Surrogate-model predictions

HfO2 (Pca21), interstitial Mn next to interstitial O / surrogate hybrid DFT (HSE06) (remark: shallow levels aren't counted) / (3+/2+) triple donor level above the valence band 1.69 eV